Q: What does ML-r2SCAN give for YRh6Bi4 [P-6m2]?
A: The reflectance (550 nm) is 52.2 %.

Q: What does ML-r2SCAN+rVV10 give for Ba2YSnN [P3m1]?
A: The elastic constant (C12) is 29 GPa.